# Neural-network predictions for real and hypothetical materials

non-crystalline Ge41Si45S14
functional: ML-r²SCAN+rVV10
remark: a learned potential made the glass
elastic modulus: 89 GPa

a-Ti69B31
functional: ML-r²SCAN
remark: a learned potential made the glass; the modulus is about 15% above a fully relaxed glass's
elastic modulus: 158 GPa

non-crystalline Si0.92Y0.08O0.206N1.169
functional: ML-r²SCAN+rVV10
remark: a learned potential made the glass
elastic modulus: 218 GPa

non-crystalline Hf0.71Bi0.15Si0.14O1.003N0.615
functional: ML-r²SCAN+rVV10
remark: a learned potential made the glass
elastic modulus: 136 GPa

non-crystalline 40.5P2O5·39.6Nb2O5·19.8WO3
functional: ML-r²SCAN+rVV10
remark: a learned potential made the glass
elastic modulus: 51.8 GPa

amorphous Y37Mg35Si28 oxide
functional: ML-r²SCAN+rVV10
remark: a learned potential made the glass
elastic modulus: 107 GPa

a-Co38Al26Fe24Nb12
functional: ML-r²SCAN
remark: a learned potential made the glass; the modulus is about 15% above a fully relaxed glass's
elastic modulus: 150 GPa

amorphous B63Ge19W18 oxide
functional: ML-r²SCAN+rVV10
remark: a learned potential made the glass
elastic modulus: 32.0 GPa

non-crystalline Hf0.62K0.32In0.06O0.907N0.389
functional: ML-r²SCAN+rVV10
remark: a learned potential made the glass
elastic modulus: 89 GPa

amorphous Mg36Zn35Ga29 oxide
functional: ML-r²SCAN+rVV10
remark: a learned potential made the glass
elastic modulus: 104 GPa

a-Co77Si3B20
functional: ML-r²SCAN
remark: a learned potential made the glass; the modulus is about 15% above a fully relaxed glass's
elastic modulus: 180 GPa

non-crystalline Ag10Sb25Te25S40
functional: ML-r²SCAN+rVV10
remark: a learned potential made the glass
elastic modulus: 23.8 GPa